# Neural-network predictions for possibly hypothetical materials

Within ML-r²SCAN, orthorhombic BaFe$_2$OS$_2$ in Pmmn, #59 is found to have a total (electronic + ionic) dielectric constant of 14.3.